A fitted model's guesses for materials that may not exist (not calculations):

Q: What does ML-r2SCAN give for the Sr–La exchange defect in Sr2LaNbO6 (space group C2/m) (charge: 0)?
A: The ΔE for site exchange of a nearby atom pair is 0.79 eV.

Q: What does ML-r2SCAN+rVV10 give for a Cd(0001)/SrF2(111) stack (remark: this method failed a lab check)?
A: The separation work is 0.35 J/m^2.

Q: What does ML-r2SCAN+rVV10 with HSE06 band edges give for the 1L Bi2Te3/AuAl2(111) interface (remark: this method failed a lab check)?
A: The φ_Bn is -0.87 eV.

Q: What does ML-HSE06 give for TiPd5Al (space group P4/mmm)?
A: The estimated band gap E_g is 0.00 eV.

Q: What does an ML model of the study of adsorption in HSE06 (starting from r2SCAN's structures) give for a (1 1 0) slab of LiPd3 (space group I4/mmm)?
A: The E_ads(S) from HSE06 is -1.88 eV.

Task: estimate the ML-r2SCAN result for the (11-20) surface of ZrAs (space group R3m).
Answer: workfunction 3.75 eV

Q: What does ML-HSE06+SOC give for the Si0.3125Ge0.6875/Si0.53125Ge0.46875 heterojunction, coherently strained to (001)-oriented Si (remark: this method failed a lab check)?
A: The VBO (Si0.3125Ge0.6875 − Si0.53125Ge0.46875) is 0.24 eV.

Task: estimate the ML-r2SCAN+rVV10 result for the (001) surface of Ra6Er3O2 (space group I4/mmm).
Answer: E_surf 0.31 J/m^2

Task: estimate the ML-r2SCAN result for Au and In on each other's sites in Au7In3 (space group P-3c1) (charge: 0).
Answer: ΔE for site exchange of a nearby atom pair 0.24 eV

Task: estimate the ML-r2SCAN+U result for a (0 1 0) slab of LuPO4 (space group Cmcm) (from the bulk band edges).
Answer: VBM depth below vacuum 8.31 eV

Task: estimate the ML-r2SCAN result for the (100) surface of KSbTeSe (space group P21/c) (from the bulk band edges).
Answer: VBM depth below vacuum 4.90 eV

Task: estimate the ML-r2SCAN+U result for Sr2Sc4Cu2Fe2O13 (space group P4mm).
Answer: electron effective mass m* 1.46 m_e

Q: What does ML-r2SCAN with HSE06's shift give for amorphous Fe83Te12Zn5 oxide (remark: a learned potential made the glass; this method failed a lab check)?
A: The estimated Tauc band gap is 3.72 eV.

Q: What does ML-r2SCAN+rVV10 give for the 1L BiOBr/VSe2 interface?
A: The unrelaxed W_sep is 0.24 J/m^2.

Task: estimate the ML-r2SCAN result for a (11-20) slab of Dy18Zr2Zn2In6Au7 (space group R3m).
Answer: workfunction 3.39 eV

Q: What does ML-r2SCAN give for a neutral manganese vacancy defect in Bi4MnOSe6 (space group P63mc) (in the manganese-rich limit)?
A: The E_f is 2.41 eV.

Q: What does ML-HSE06 give for a (1 0 -1) slab of SrGa2S4 (space group P21/c) (from the bulk band edges)?
A: The VBM depth below vacuum is 6.55 eV.

Q: What does ML-r2SCAN+D3 give for a-As24S76 (at.%) (remark: a learned potential made the glass)?
A: The estimated band gap excluding tail states is 2.19 eV.

Task: estimate the ML-r2SCAN+rVV10 result for AgIn15As16 (space group I-43m).
Answer: formation energy from the elements -0.28 eV/atom

Task: estimate the ML-r2SCAN result for a-(TiO2)0.71(SiO2)0.19(HfO2)0.1 (remark: a learned potential made the glass).
Answer: static dielectric constant ε_0 19.8

Q: What does ML-r2SCAN give for As3B6O14 (space group P1)?
A: The bulk modulus K is 21.9 GPa.

Q: What does ML-r2SCAN give for a neutral manganese vacancy defect in MnRuRhIn (space group F-43m) (in the manganese-rich limit)?
A: The E_f is 2.21 eV.

Task: estimate the ML-r2SCAN+rVV10 result for a (0 1 3) slab of TbAs3Te6 (space group P21/m).
Answer: E_surf 0.30 J/m^2

Q: What does ML-r2SCAN+rVV10 give for InGaTeSe (space group P3m1)?
A: The modulus of rigidity is 15.5 GPa.

Q: What does ML-r2SCAN give for Ca and Y on each other's sites in Ca2Y3CoTe8 (space group Pm) (charge: 0)?
A: The ΔE for site exchange of a nearby atom pair is -0.08 eV.

Task: estimate the ML-HSE06+SOC result for the In0.875Ga0.125As/In0.1875Al0.8125As0.4375Sb0.5625 heterojunction, coherently strained to (001)-oriented InAs (remark: this method failed a lab check).
Answer: CBO (In0.1875Al0.8125As0.4375Sb0.5625 − In0.875Ga0.125As) 1.24 eV

Q: What does ML-r2SCAN give for the Ca–In exchange defect in CaLa2InN (space group P4/mmm) (charge: 0)?
A: The ΔE for site exchange of a nearby atom pair is 3.16 eV.

Q: What does ML-HSE06 give for Co on Mg's site in SrMg3TiN4 (space group I41/a) (remark: further charges may be stable)?
A: The acceptor ionization energy (−1/0) is 2.72 eV.

Task: estimate the ML-r2SCAN result for a (1 0 0) slab of HgZnSb2 (space group P21/c).
Answer: workfunction 4.49 eV

Q: What does ML-r2SCAN+rVV10 give for C14H9BrN2O2 (space group P21)?
A: The hole effective mass is 7.4 m_e.

Q: What does ML-r2SCAN give for the (01-1) surface of LiSn4WN7 (space group P1) (from the bulk band edges)?
A: The VBM depth below vacuum is 4.77 eV.

Task: estimate the ML-r2SCAN result for Zn4As6N12S (space group I-43m) (300 K).
Answer: lattice contribution to thermal conductivity in the isotopically pure limit 30.8 W/(m·K)